Estimates, from a fitted model

Columns: ML-estimated mean atomic volume [Å³]; ML-estimated ΔH_f [eV per atom]; ML-estimated thermal conductivity [W/(m K)]; ML-estimated bulk modulus [GPa]
Ag2MgGeS4 (space group Pc), 22, -0.66, 0.64, 57
orthorhombic AlHg2SbF4 (space group Pbcn, #60), 17.9, -2.12, 9.0, 37.9
Tb2B5F21, 12.9, -3.49, 2.84, 32.2
GdSc0.15Co0.85O2.968, 10.9, -2.75, 3.79, 177
MgTeO4, 11.0, -1.88, 18.1, 154
Rb2HfI6, 42, -1.41, 0.497, 12.1
HfTl2NiSe4, 25, -0.75, 0.58, 33.4
Rb5Li6(TmO2)11, 14.2, -3.19, 2.68, 97
Er1.8Lu0.2Mg3Co2, 21, -0.16, 19.7, 57
BaGaPd (space group Pnma), 26, -0.67, 11.5, 46.9
NbH8N2F7, 9.2, -1.66, 1.50, 19.3
Dy4Sb3As, 28, -1.33, 9.4, 68
KVCl2S7 (space group C2), 24, -0.72, 1.10, 14.6
HfCl3.5F0.5, 27, -2.23, 1.11, 16.9
Rb8GaAu3O4, 28, -1.03, 0.70, 24.6
BaAl2SiO3N2, 13.0, -2.59, 3.82, 117
HoSc2As3, 21, -1.52, 7.7, 86
CsK0.12Pb0.9F2.88, 22, -2.62, 0.63, 27.6
triclinic Y7O2I12Li (space group P-1, #2), 32, -1.87, 0.69, 25.4
SrMo6Se8, 21, -0.78, 1.43, 57
K2LiSb, 34, -0.56, 1.60, 16.8
BaGe(VO4)2, 14.4, -2.52, 2.76, 60
SrAl2Si3N4O4 (space group Cmc21), 12.8, -2.35, 4.04, 116
KBa2V3O10, 16.6, -2.77, 1.38, 42.7